ML-r2SCAN with HSE06's shift gives non-crystalline SnInWO$_{x}$ (Sn:In:W = 81:11:8) (remark: a learned potential made the glass; this method failed a lab check) a predicted Tauc gap of 2.68 eV. ML-r2SCAN with HSE06's shift predicts that non-crystalline Al-Ca-Y-O-N (cation ratio Al:Ca:Y = 44:35:21, N/(N+O) = 0.23) (remark: a learned potential made the glass; this method failed a lab check) has a predicted Tauc gap of 4.03 eV. ML-r2SCAN with HSE06's shift gives non-crystalline Nb–Sn–Se (42 at.% Nb, 12 at.% Sn and 46 at.% Se) (remark: a learned potential made the glass; this method failed a lab check) a predicted Tauc gap of 1.82 eV. ML-r2SCAN with HSE06's shift predicts that non-crystalline LaZrO$_{x}$ (La:Zr = 64:36) (remark: a learned potential made the glass; this method failed a lab check) has a predicted Tauc gap of 5.15 eV. ML-r2SCAN with HSE06's shift predicts that non-crystalline BiTaO$_{x}$ (Bi:Ta = 88:12) (remark: a learned potential made the glass; this method failed a lab check) has a predicted Tauc gap of 3.18 eV. ML-r2SCAN with HSE06's shift gives non-crystalline ZnSiBO$_{x}$ (Zn:Si:B = 43:43:14) (remark: a learned potential made the glass; this method failed a lab check) a predicted Tauc gap of 4.39 eV. ML-r2SCAN with HSE06's shift gives amorphous Al44Li38B18 oxide (remark: a learned potential made the glass; this method failed a lab check) a predicted Tauc gap of 5.94 eV. ML-r2SCAN with HSE06's shift predicts that amorphous Si54Ca46 oxynitride with 18% N (remark: a learned potential made the glass; this method failed a lab check) has a predicted Tauc gap of 5.44 eV. ML-r2SCAN with HSE06's shift gives non-crystalline Ga–As–Se (7 at.% Ga, 82 at.% As and 11 at.% Se) (remark: a learned potential made the glass; this method failed a lab check) a predicted Tauc gap of 0.89 eV. ML-r2SCAN with HSE06's shift gives non-crystalline SiLaO$_{x}$ (Si:La = 74:26) (remark: a learned potential made the glass; this method failed a lab check) a predicted Tauc gap of 6.56 eV. ML-r2SCAN with HSE06's shift predicts that non-crystalline Sn–Ge–Si–Te (11 at.% Sn, 18 at.% Ge, 6 at.% Si and 65 at.% Te) (remark: a learned potential made the glass; this method failed a lab check) has a predicted Tauc gap of 0.44 eV. ML-r2SCAN with HSE06's shift predicts that non-crystalline SiBaAlO$_{x}$ (Si:Ba:Al = 45:42:13) (remark: a learned potential made the glass; this method failed a lab check) has a predicted Tauc gap of 5.89 eV. ML-r2SCAN with HSE06's shift gives non-crystalline HfTiLaO$_{x}$ (Hf:Ti:La = 85:11:4) (remark: a learned potential made the glass; this method failed a lab check) a predicted Tauc gap of 4.43 eV. ML-r2SCAN with HSE06's shift predicts that non-crystalline AlNbO$_{x}$ (Al:Nb = 70:30) (remark: a learned potential made the glass; this method failed a lab check) has a predicted Tauc gap of 4.41 eV. ML-r2SCAN with HSE06's shift predicts that amorphous Hf50Ti39Co11 oxide (remark: a learned potential made the glass; this method failed a lab check) has a predicted Tauc gap of 4.17 eV. ML-r2SCAN with HSE06's shift predicts that non-crystalline Ge–Te–S (58 at.% Ge, 11 at.% Te and 31 at.% S) (remark: a learned potential made the glass; this method failed a lab check) has a predicted Tauc gap of 0.51 eV. ML-r2SCAN with HSE06's shift predicts that amorphous Cr10Se90 (remark: a learned potential made the glass; this method failed a lab check) has a predicted Tauc gap of 1.38 eV. ML-r2SCAN with HSE06's shift gives non-crystalline HfScAlO$_{x}$ (Hf:Sc:Al = 64:24:12) (remark: a learned potential made the glass; this method failed a lab check) a predicted Tauc gap of 5.51 eV. ML-r2SCAN with HSE06's shift gives amorphous Ge34Sb7Te42S17 (remark: a learned potential made the glass; this method failed a lab check) a predicted Tauc gap of 0.62 eV. ML-r2SCAN with HSE06's shift gives non-crystalline BaGeNaO$_{x}$ (Ba:Ge:Na = 50:34:16) (remark: a learned potential made the glass; this method failed a lab check) a predicted Tauc gap of 4.49 eV. ML-r2SCAN with HSE06's shift gives non-crystalline HfTaO$_{x}$ (Hf:Ta = 84:16) (remark: a learned potential made the glass; this method failed a lab check) a predicted Tauc gap of 5.04 eV. ML-r2SCAN with HSE06's shift gives non-crystalline In–Sn–Ge–As (18 at.% In, 10 at.% Sn, 31 at.% Ge and 41 at.% As) (remark: a learned potential made the glass; this method failed a lab check) a predicted Tauc gap of 0.38 eV. ML-r2SCAN with HSE06's shift gives non-crystalline hafnium silicon oxide (Hf$_{0.97}$Si$_{0.03}$O$_{2}$) (remark: a learned potential made the glass; this method failed a lab check) a predicted Tauc gap of 5.50 eV. ML-r2SCAN with HSE06's shift predicts that amorphous Si38Al36Ca26 oxynitride with 48% N (remark: a learned potential made the glass; this method failed a lab check) has a predicted Tauc gap of 4.75 eV. ML-r2SCAN with HSE06's shift predicts that non-crystalline ZrLaYO$_{x}$ (Zr:La:Y = 72:21:7) (remark: a learned potential made the glass; this method failed a lab check) has a predicted Tauc gap of 5.18 eV. ML-r2SCAN with HSE06's shift predicts that non-crystalline NbLaO$_{x}$ (Nb:La = 83:17) (remark: a learned potential made the glass; this method failed a lab check) has a predicted Tauc gap of 4.26 eV. ML-r2SCAN with HSE06's shift gives non-crystalline AlBZrO$_{x}$ (Al:B:Zr = 63:20:17) (remark: a learned potential made the glass; this method failed a lab check) a predicted Tauc gap of 5.59 eV. ML-r2SCAN with HSE06's shift gives amorphous La42Zr37Al21 oxide (remark: a learned potential made the glass; this method failed a lab check) a predicted Tauc gap of 5.36 eV. ML-r2SCAN with HSE06's shift predicts that non-crystalline Si-Al-La-O-N (cation ratio Si:Al:La = 67:20:13, N/(N+O) = 0.53) (remark: a learned potential made the glass; this method failed a lab check) has a predicted Tauc gap of 4.81 eV. ML-r2SCAN with HSE06's shift gives non-crystalline Sn–Te–Se (13 at.% Sn, 78 at.% Te and 9 at.% Se) (remark: a learned potential made the glass; this method failed a lab check) a predicted Tauc gap of 0.35 eV. ML-r2SCAN with HSE06's shift gives non-crystalline Ga–Ag–Te (33 at.% Ga, 29 at.% Ag and 38 at.% Te) (remark: a learned potential made the glass; this method failed a lab check) a predicted Tauc gap of 0.78 eV. ML-r2SCAN with HSE06's shift predicts that non-crystalline LuSiAlO$_{x}$ (Lu:Si:Al = 56:26:18) (remark: a learned potential made the glass; this method failed a lab check) has a predicted Tauc gap of 5.75 eV.